These calculated values have been blurred a little, so none is exact

Crystal & Symmetry & Case & Method & Remark & Result \\
\hline
alpha-aluminium oxide & R$\bar{3}$c & Cl-Zr pair (Cl$_\text{O}$–Zr$_\text{Al}$) & approximate hybrid DFT (HSE06) & - & (+1/0) CTL above the VBM 6.62 eV \\
beta-Si3N4 & P63/m & C on N's site next to interstitial O & approximate hybrid DFT (HSE06) & - & pair binding energy for C$_\text{N}^{+1}$ + O$_\text{i}^{+1}$ → (C$_\text{N}$–O$_\text{i}$)$^{+2}$ (energy cost of separating the pair) 2.33 eV \\
m-hafnium dioxide & - & Nb-Sn pair (Nb$_\text{Hf}$–Sn$_\text{Hf}$) & approximate hybrid DFT (HSE06) & - & pair binding energy for Nb$_\text{Hf}^{0}$ + Sn$_\text{Hf}^{-2}$ → (Nb$_\text{Hf}$–Sn$_\text{Hf}$)$^{-2}$ (energy cost of separating the pair) 0.23 eV \\
α-quartz silicon dioxide & - & N-vacancy pair (N$_\text{O}$–V$_\text{O}$) & approximate hybrid DFT (HSE06) & N_O–v_O(0) has rearranged away from the named sites & pair binding energy for N$_\text{O}^{0}$ + V$_\text{O}^{0}$ → (N$_\text{O}$–V$_\text{O}$)$^{0}$ (energy cost of separating the pair) 1.68 eV \\
silicon carbide (SiC) & F$\bar{4}$3m & diffusion of interstitial He, 3C, q = 0 & approximate DFT (r2SCAN) & - & migration barrier for 3D diffusion 1.6 eV \\
baddeleyite (zirconium oxide) & - & Cl-N pair (Cl$_\text{O}$–N$_\text{O}$) & approximate hybrid DFT (HSE06) & Cl_O–N_O(+5) may not be converged & (+5/+3) CTL above the VBM 1.56 eV \\
β-Ga2O3 & C2/m & Li on Ga's site next to S on O's site & approximate hybrid DFT (HSE06) & Li_Ga–S_O(+6) may not be converged; S_O(+4) may not be converged; the host may rearrange around S_O(+4) & pair binding energy for Li$_\text{Ga}^{+1}$ + S$_\text{O}^{+4}$ + h⁺ → (Li$_\text{Ga}$–S$_\text{O}$)$^{+6}$ (energy cost of separating the pair) 5.76 eV \\
gallium(III) arsenide (GaAs) & - & Ga-vacancy pair (Ga$_\text{As}$–V$_\text{As}$) & approximate hybrid DFT (HSE06) & Ga_As–v_As can rearrange into a lower defect & (+1/0) CTL above the VBM 0.6 eV \\
cubic indium sesquioxide & - & Hf-Mo pair (Hf$_\text{In}$–Mo$_\text{In}$) & approximate hybrid DFT (HSE06) & - & pair binding energy for neutral defects (energy cost of separating the pair) -0.54 eV \\
rhombohedral LaAlO3 & R-3c & Mg on Al's site next to Si on Al's site & approximate hybrid DFT (HSE06) & - & (+2/+1) CTL above the VBM -0.13 eV \\
dicopper oxide (Cu$_2$O) & Pn$\bar{3}$m & Cl-Mg pair (Cl$_\text{O}$–Mg$_\text{Cu}$) & approximate hybrid DFT (HSE06) & Cl_O–Mg_Cu(0) can rearrange into a lower defect; Cl_O–Mg_Cu can rearrange into a lower defect & (0/−1) CTL above the VBM 1.98 eV \\
germanium (Ge) & - & Bi-Bi pair (Bi$_\text{Ge}$–Bi$_\text{Ge}$) & approximate hybrid DFT (HSE06) & - & pair binding energy for Bi$_\text{Ge}^{+1}$ + Bi$_\text{Ge}^{+1}$ + 2 e⁻ → (Bi$_\text{Ge}$–Bi$_\text{Ge}$)$^{0}$ (energy cost of separating the pair) 0.34 eV \\